Formula	Symmetry	Case	Functional	Remark	Result
BiCr2Sb4	Cmcm	-	ML-r²SCAN	-	free-carrier plasma frequency 2.53 eV
ZnAl2Se4 (100)/GaAs (110), lattice match 2	-	-	ML-r2SCAN+rVV10 with HSE06 band edges	-	valence band offset Ev(ZnAl2Se4) − Ev(GaAs) -1.49 eV
a-Zr37.8O35.5N26.7	-	-	ML-r2SCAN+rVV10	a learned potential made the glass	dens. 5.59 g/cm^3
interface of Zn0.375Cd0.625S0.25Se0.75 with In0.75Al0.1875Ga0.0625As, strained to InP (001)	-	-	ML-HSE06 + spin-orbit coupling	this method failed a lab check	valence band offset Ev(Zn0.375Cd0.625S0.25Se0.75) − Ev(In0.75Al0.1875Ga0.0625As) -0.90 eV
FeNiRh4Al2	P4/mmm	(103) surface	an ML model of the study of adsorption in HSE06 (starting from r2SCAN's structures)	-	N adsorption energy (HSE06) -0.17 eV
monoclinic Ge2 La2 Mg1	C2/m	-	ML-r²SCAN	-	G-modulus 39.5 GPa
Td-MoTe2 contact to 1L GeS	-	-	ML-r2SCAN+rVV10 with HSE06 band edges	this method failed a lab check	φBn 1.64 eV
orthorhombic Pu2 Se1 Zn1	Cmcm	-	ML-r²SCAN	-	free-carrier plasma frequency 1.78 eV
In(101) on NiSi(011) (MnP structure)	-	-	ML-r2SCAN+rVV10	this method failed a lab check	W_sep 1.73 J/m^2
orthorhombic Al1 Na1 P2 Rb2	Ibam	-	ML-r2SCAN+rVV10	-	G-modulus 16.8 GPa
AlB2 (10-11)/4H SiC (10-10)	-	-	ML-r2SCAN+rVV10 with HSE06 band edges	this method failed a lab check	φBn 1.68 eV
triclinic As2 Mg4 O9	P-1	-	ML-r²SCAN	-	me* 0.45 m_e